Estimated by a model fitted to DFT

1. 4H-SiC, nitrogen-aluminum pair (N_i–Al_Si): ML-HSE06 E_bind for Fermi level at the conduction band minimum (positive = bound) -0.31 eV
2. cubic Sc2O3, copper-zinc pair (Cu_i–Zn_Sc): estimated HSE06 E_bind for (Zn_Sc–Cu_i)^•• from Zn_Sc^× + Cu_i^•• (positive = bound) 1.04 eV
3. GaN, fluorine-zirconium pair (F_i–Zr_Ga): ML-HSE06 E_bind for (Zr_Ga–F_i)^• from Zr_Ga^• + F_i^× (positive = bound) 0.6 eV
4. β-Ga2O3 [C2/m], Hf on Ga's site next to Nb on Ga's site: ML-predicted HSE06 E_bind for (Hf_Ga–Nb_Ga)^• from Hf_Ga^• + Nb_Ga^× (positive = bound) 0.14 eV
5. monoclinic ZrO2 [P21/c], Nb on Zr's site next to interstitial Na: estimated HSE06 E_bind for (Nb_Zr–Na_i)^• from Nb_Zr^× + Na_i^• (positive = bound) 0.18 eV
6. rutile SnO2 [#136], niobium-calcium pair (NbSn–CaSn): ML-predicted HSE06 E_bind for (Ca_Sn–Nb_Sn)′ from Ca_Sn′′ + Nb_Sn^• (positive = bound) 1.37 eV
7. monoclinic HfO2, hydrogen-arsenic pair (H_i–As_Hf): ML-predicted HSE06 E_bind for (As_Hf–H_i)^× from As_Hf′ + H_i^• (positive = bound) 0.86 eV
8. 2H-WS2 [P63/mmc], Ga on W's site next to interstitial Cl: surrogate HSE06 E_bind for (Ga_W–Cl_i)′ from Ga_W′′ + Cl_i^• (positive = bound) 1.65 eV